| compound | symmetry | system | functional | remark | result |
|---|---|---|---|---|---|
| cubic ordered Ba0.5Sr0.5Zn2 | P-43m, no. 215 | - | ML-DFT-r2SCAN | - | rms Fermi velocity 4.94 ×10⁵ m/s |
| glassy Mg5Se91S4 | - | - | ML-r2SCAN+rVV10 | a learned potential made the glass | mean bond length 2.363 Å |
| δ-NbN (100)/trigonal GeO2 (10-11) junction | - | - | ML-r2SCAN+rVV10 | - | shortest distance across 1.97 Å |
| Y5Ru4Ga | P4/mmm | - | ML-DFT-r2SCAN | - | daylight through a 10 nm film 34.6 % |
| monoclinic TiGe2O6 | C2/c, no. 15 | absolute temperature 300 K | ML-r2SCAN+U | - | lattice thermal conductivity (c) 4.6 W/(m K) |
| tetragonal Ba2Al4V2Ga3Ni3 | P-42m, no. 111 | - | ML-DFT-r2SCAN | - | resistivity times mean free path along worst axis 132 ×10⁻¹⁶ Ω m² |
| rhombohedral MgCN2 | R-3m, no. 166 | - | ML-DFT-HSE06 | - | refractive index 1.77 |
| orthorhombic ZnSnAsP | I212121, no. 24 | Li substitutional on Zn, in the growth regime where the defect forms most readily | ML-r2SCAN with HSE06 band edges | further charges may be stable | formation energy with Fermi level at valence band top (charge -1) 0.95 eV |
| tetragonal ScRh | P4/mmm, no. 123 | - | ML-DFT-r2SCAN | - | longitudinal sound speed 5.62 km/s |
| tetragonal CsMg10TlO12 | P4/mbm, no. 127 | absolute temperature 300 K | ML-DFT-r2SCAN | - | median lifetime (heat carriers) 7.9 ps |
| orthorhombic ZnCdSi2Au4S8 | Pmn21, no. 31 | - | ML-DFT-r2SCAN | - | reflectance below the gap 0.186 |
| monoclinic BiFeO4(011) slab | P2/c, no. 13 | - | ML-DFT-r2SCAN | - | estimated gap at face 0.21 eV |